# Approximate values from a learned model for materials that may not exist

formula  symmetry  theory  theoretical maximum power conversion efficiency of a 0.5 μm thick solar cell from direct absorption [%]
Cs3CuPd2O6  P-1  ML-r2SCAN+U shifted to the HSE06 gap  11.2